tetragonal manganese aluminum antimonide Mn₉Al₇Sb₈ [P4/mmm, #123], Mn_Al + Al_Mn antisite pair, charge: 0
functional: ML-r2SCAN
formation energy of a pair of neighbouring anti-site defects: 0.63 eV

glassy Zr₂₅.₄Al₁₂O₅₀.₁N₁₂.₅
functional: ML-r2SCAN
remark: a learned potential made the glass
static relative permittivity εr: 21.1

rhombohedral strontium rhodium phosphide Sr₃Rh₈P [R3m, #160]
functional: ML-r2SCAN
estimated band gap Eg: 0.00 eV

GaSb₀.₆₈₇₅As₀.₃₁₂₅/CdSe heterojunction on a (001) GaAs substrate
functional: ML-HSE06 + spin-orbit coupling
remark: this method failed a lab check
CBO (CdSe − GaAs₀.₃₁₂₅Sb₀.₆₈₇₅): -0.76 eV

orthorhombic NbB(010)/tetragonal CdCl₂(100) interface
functional: ML-r2SCAN+rVV10 with HSE06 band edges
remark: this method failed a lab check
n-SBH: 0.55 eV

triclinic intermetallic Pd₅Cu₅Ag₂ [P-1, #2]
functional: ML-r2SCAN
bulk modulus B: 158 GPa

β-AlGa₀.₇₅In₀.₂₅O₃/β-Ga₂O₃ heterojunction on a (−201) β-AlGaO₃ substrate
functional: an ML model of a dielectric-dependent hybrid + spin-orbit coupling
remark: this method failed a lab check
CBO (β-Ga₂O₃ − β-AlIn₀.₂₅Ga₀.₇₅O₃): -0.61 eV

Ag3NSeO3 [R3c], S on N's site
functional: ML-r2SCAN with HSE06 band edges
remark: further charges may be stable
charge-state transition level (1-/0) referenced to the VBM: 1.29 eV

monoclinic Y₁₅Al₅SiNi (3 0 1) [P2₁/m, #11]
functional: ML-RPBE
DFT (RPBE) adsorption energy for H*: -1.05 eV

cubic niobium indium phosphide Nb₆InP (2 0 1) [Pm-3, #200]
functional: ML-PBEsol
workfunction: 4.13 eV

tetragonal intermetallic ScRh₅Al₄ [P4/mmm, #123]
functional: ML-r2SCAN
ωp: 4.00 eV

Co in hcp Co at 650 K
functional: ML-r2SCAN
grain-boundary segregation free energy ΔG_seg: -0.10 eV

amorphous Si52Y24Al24 oxide
functional: ML-r2SCAN+rVV10
remark: a learned potential made the glass
E_form: -3.24 eV per atom

cubic ScPt(110)/tetragonal AgGaSe₂(110) interface
functional: ML-r2SCAN+rVV10 with HSE06 band edges
remark: this method failed a lab check
n-SBH: 0.06 eV

monoclinic K₄MgCd₃Cu₄S₈ [P2₁/c, #14], T = 300 K
functional: ML-r2SCAN
lattice thermal conductivity κl in the absence of isotopic disorder: 0.62 W m-1 K-1

monoclinic bismuth manganese sulfide Bi₃MnS₆ [P2₁/m, #11]
functional: ML-r2SCAN
estimated band gap Eg: 0.36 eV

monoclinic K₄B₁₀O₁₅(OH)₄ [C2/c, #15], Nd on the K site
functional: ML-HSE06
remark: further charges may be stable; 4f levels left out
charge-state transition level (1-/0) referenced to the VBM: 6.26 eV

orthorhombic UTl₂V₂Se₂O₁₃ [Pna2₁, #33]
functional: ML-r2SCAN
hole effective mass mp*: 9.8 mₑ

orthorhombic intermetallic SrPd [Cmcm, #63], neutral Pd vacancy, Pd-rich growth conditions
functional: ML-r2SCAN
formation energy: 1.00 eV

ScB₁₂/6H-SiC(000-1) Schottky contact
functional: ML-r2SCAN with HSE06 band edges
remark: this method failed a lab check
n-SBH: 1.68 eV

hexagonal Sc₅Si₃(10-10)/antifluorite Ir₂P(100) junction
functional: ML-r2SCAN+rVV10
remark: this method failed a lab check
work of separation W_sep: 5.29 J/m^2

GeBi12Te24Rh5S5 [R-3m]
functional: ML-r2SCAN+rVV10
shear modulus of elasticity: 19.1 GPa

tetragonal sodium magnesium fluoride Na₁₄MgF₁₆ [I4/mmm, #139]
functional: ML-r2SCAN
bulk modulus B: 53 GPa

BaSi₆/GaSb(100) Schottky contact
functional: ML-r2SCAN with HSE06 band edges
remark: this method failed a lab check
n-SBH: 0.27 eV